formula & space group & functional & maximum ρλ over the transport axes [×10⁻¹⁶ Ω m²] \\
\hline
SrCaPtC$_{2}$ & I4/mcm & ML-DFT-r2SCAN & 67 \\